Estimates for ideal, clean interfaces

With estimated r2SCAN+rVV10, we obtain for Cmcm TlI(001) on I-42d CuGaSe2(110) an ideal work of separation (W_sep) of 0.42 J/m^2. With estimated r2SCAN+rVV10, we obtain for P6/mmm YCu5(11-21) on P63/mmc C(0001) an ideal work of separation (W_sep) of 0.78 J/m^2. With estimated r2SCAN+rVV10, we obtain for a Mo(110)/HfSi(210) stack (remark: this method has passed no lab check, and failed one on pairs that react) a separation work of 4.09 J/m^2. With estimated r2SCAN+rVV10, we obtain for a Zn(0001)/CaTiO3(001) stack (remark: this method failed a lab check: a work of adhesion's change between two substrates) a separation work of 0.63 J/m^2.